Properties predicted by machine learning for known or invented materials (not calculations)

We ran ML-DFT-r2SCAN on SrBa₆Sn₆ [Immm, no. 71] and found that its solar absorptance of an opaque sample is 56.4 %.

When Ca₂MnAl₃ [P6₃/mmc, no. 194] is calculated with ML-DFT-r2SCAN, the D(EF) with spin-orbit interaction is 0.424 per eV per atom.

We ran ML-r²SCAN+rVV10 on Al₃Sc(111) on top of CoSi(001) (FeSi type) and found that its interlayer distance at the interface is 1.96 Å.

We ran ML-DFT-r2SCAN on Rh2Au3Zn2 [Cmmm] and found that its DFT+SOC formation energy is -0.18 eV/atom.

When C₁₀H₁₀Ti₂O₃ [P1̄, no. 2] is calculated with ML-r²SCAN+rVV10, the estimated bandgap volume deformation potential αV is 1.07 eV.

When La₂Pd₂In [C2/c, no. 15] is calculated with ML-r²SCAN+rVV10, the DOS at the Fermi level is 0.665 per eV per atom.

We ran ML-DFT-r2SCAN on Y₂Ir₄GeSb₃ [P4̄m2, no. 115] and found that its B is 155 GPa.

We ran ML-r²SCAN+U and HSE06 on Gd₂NiO₄ [Cmce, no. 64] and found that its αel is 11.1 Å³ per formula unit.

When BaAu₂O₄ [Pnma, no. 62] is calculated with ML-DFT-r2SCAN, the band center of the strongest IR absorption is 582 cm⁻¹.

We ran ML-DFT-PBEsol on Sc₅Ga₂C₃ [R3̄m, no. 166] and found that its V/N is 16.1 A^3/atom.

When CaCu₂F₁₀ [Pc, no. 7] is calculated with ML-r²SCAN+U and HSE06, the highest piezoelectric harvester figure of merit is 0.55 GPa.

When SrMnO2 [Pnma] is calculated with ML-r²SCAN+U shifted to the HSE06 gap, the n∞ is 1.96.